Estimates for ideal, clean interfaces

orthorhombic Nb2C(201)/cubic YMg(110) by ML-estimated r²SCAN+rVV10 → work of interfacial separation 3.18 J/m2